## a-Si₁₃.₅Sr₈.₈Al₈Ta₆.₂O₆₃.₄
ML-HSE06 results
remark: a learned potential made the glass
predicted band gap including tail states: 5.30 eV

## amorphous Ge25S75
ML-HSE06 results
remark: a learned potential made the glass
predicted band gap excluding tail states: 3.19 eV

## amorphous germanium-silicon-tellurium-selenium-sulfur (4 at.% Ge, 17 at.% Si, 27 at.% Te, 23 at.% Se and 29 at.% S)
ML-r2SCAN+D3 results
remark: a learned potential made the glass
predicted band gap excluding tail states: 1.55 eV

## a-Si₂₀.₉Al₁₇.₁O₅₀.₈N₁₁.₂
ML-HSE06 results
remark: a learned potential made the glass
predicted band gap including tail states: 4.73 eV

## a-Si₁₆.₇Ta₁₄.₂O₆₉
ML-HSE06 results
remark: a learned potential made the glass
predicted band gap including tail states: 5.12 eV

## glassy SiAlTiOx (Si:Al:Ti = 89:8:3)
ML-HSE06 results
remark: a learned potential made the glass
predicted band gap including tail states: 5.30 eV

## a-Mg₂₇Si₁₁.₅Sr₅.₈O₅₅.₈
ML-r²SCAN results
remark: a learned potential made the glass
predicted band gap including tail states: 3.95 eV

## a-Si₂₁.₁Ta₈.₇Ti₄.₈O₄₉N₁₆.₃
ML-HSE06 results
remark: a learned potential made the glass
predicted band gap including tail states: 3.26 eV

## a-Al₁₆.₃La₁₁.₄Si₁₀.₂O₆₂
ML-HSE06 results
remark: a learned potential made the glass
predicted band gap including tail states: 5.53 eV

## a-Al₁₃La₁₁.₅Si₁₁.₂Ta₁.₅O₆₂.₈
ML-HSE06 results
remark: a learned potential made the glass
predicted band gap including tail states: 5.57 eV

## amorphous As24Ge10Te49Se17
ML-HSE06 results
remark: a learned potential made the glass
predicted band gap excluding tail states: 1.51 eV

## a-Ge₃₄.₆O₅₇.₅N₇.₈
ML-HSE06 results
remark: a learned potential made the glass
predicted band gap including tail states: 3.85 eV

## amorphous Si54Ta32Mg14 oxide
ML-r²SCAN results
remark: a learned potential made the glass
predicted band gap including tail states: 3.85 eV

## a-Si₁₇.₈Ta₁₁.₅Al₂.₅O₆₈.₂
ML-HSE06 results
remark: a learned potential made the glass
predicted band gap including tail states: 5.03 eV

## amorphous Si67Al17Sc16 oxide
ML-r²SCAN results
remark: a learned potential made the glass
predicted band gap including tail states: 4.40 eV

## amorphous germanium-antimony-tellurium-selenium (28 at.% Ge, 6 at.% Sb, 14 at.% Te and 52 at.% Se)
ML-HSE06 results
remark: a learned potential made the glass
predicted band gap excluding tail states: 1.90 eV